Machine-learning estimates, not calculations

| formula | symmetry | case | method | remark | result |
|---|---|---|---|---|---|
| 4H-silicon carbide | #186 | scandium substitutional on silicon paired with an oxygen substitutional on carbon | surrogate HSE06 | shallow levels aren't counted | (0/-1) thermodynamic transition level above the valence band edge 2.76 eV |
| monoclinic hafnium oxide | - | nitrogen interstitial defect paired with a phosphorus substitutional on oxygen | surrogate HSE06 | - | pair binding energy for P_O[+1] + N_i[0] -> (P_O–N_i)[+1] (positive = bound) 2.57 eV |